Estimates, from a fitted model

ML-estimated Debye temperature [K]:
Mg2.66Ni0.25Rh4.75C2 is 389
TiIr2Ge is 265
Sr3Ta2MgO9 is 453
CuPtSi is 292
LaAg0.39Au0.61Sb2 is 233
MnZn7Cr2Te2O18 is 444
Cu0.4Ni0.6 (No. 166) is 414
BaAgB2 (No. 63) is 266